# Learned estimates of DFT results for possibly hypothetical materials (not simulated directly)

When Zr on La's site in La3Sc9SnO20 in P1 is calculated with an ML model of the study of a defect (r2SCAN, against HSE06's band edges) (remark: further charges may be stable), the defect formation energy at mid-gap under the most favorable growth conditions is 0.50 eV.
When aluminum on the sulfur site in AlCoS2 in I-42d (in the growth that favours it most) is calculated with ML-r2SCAN with HSE06 band edges (remark: further charges may be stable), the defect formation energy at mid-gap is 4.26 eV.